Rough figures, taken from calculations and perturbed at random.

Our approximate r2SCAN (VASP, relaxed) estimate of the shift of the electron barrier for a-Ti0.50(Si,Ge)0.50/Si0.5Ge0.5 contact sample #2 with Si-site C (plane 1, site #1, neighbors 3 × Ti, 2 × Ge, 1 × Si) is about 0.2 eV.
The electron barrier obtained with approximate r2SCAN with HSE06 band edges for the Ti/Si(100) metal-semiconductor junction is 0.07 eV.
The approximate r²SCAN prediction for the unrelaxed work of separation of CoSb/amorphous ZrO2 (remark: a learned potential made the glass) is 0.16 J/m².
As for interstitial Cu at the In0.5Al0.5P/In0.5Ga0.5P(001) interface (1.55×10¹⁴ atoms/cm²), the energy relative to the main interface site (as an interstitial, in the interface) with approximate HSE comes out at 0.04 eV.
For a system consisting of Mn migration by the vacancy mechanism in Cu (Fm-3m, fcc, on Cu's site, paired with a vacancy of Cu), the approximate r²SCAN activation energy of diffusion is about 1.5 eV.
Based on approximate r2SCAN+rVV10, the work of separation for Zr-ended SrZrO3(101) with a Cr(110) overlayer (remark: this method failed a lab check: a work of adhesion's change between two substrates) is estimated at about 2.7 J/m².
The valence offset (film less substrate) obtained with approximate r2SCAN+rVV10 with HSE06 band edges for monoclinic TaON(11-1) on a zinc-blende AgI(100) substrate is about -2.03 eV.
For F at the O position complexed with N at the O position in cubic Sc2O3 (#206), the transition level above valence band (+2/+1) expected from approximate PBE0 is about 1.35 eV.
For Si at the Ga position complexed with a Ga vacancy in ZB GaAs (remark: v_Ga can rearrange into a lower defect), the binding energy (positive if they attract) (Si_Ga(+1) + v_Ga(-1) → Si_Ga–v_Ga(0)) expected from approximate HSE is about 0.2 eV.
In this work, the hole barrier from the lower sheet into the upper for PtSeTe on HfNI (remark: this method failed a lab check: barrier for holes) at the approximate r2SCAN+rVV10 with HSE06 band edges level is about -0.15 eV.
The approximate r2SCAN+rVV10 with HSE06 band edges value of the electron barrier for the cubic ZrRu(110)/cubic MnO(100) interface (remark: this method failed a lab check: a barrier's change between two metals on one substrate) is about 0.51 eV.
Note on Al0.125Ga0.875As0.125Sb0.875/InAs0.9375Sb0.0625 on AlSb(001): electron barrier from the first layer into the second with approximate HSE06 + spin-orbit coupling is -1.02 eV.
System: the Si/amorphous Zr0.50Si0.50 interface (sample 2) with As in place of Si at site 2 of layer 2 (neighboring atoms: 1 Zr and 4 Si); functional: approximate HSE06 + spin-orbit coupling; segregation energy from the bulk: -0.90 eV.
What does approximate HSE give for the energy relative to the main interface site (in place of Ge, in the second atomic layer of Si0.75Ge0.25) of substitutional Se on Ge or Si sites at the Si0.75Ge0.25/Si(001) interface (1.69×10¹⁴ atoms/cm²) (remark: the alloy is an ordered stand-in)? about 0.02 eV.
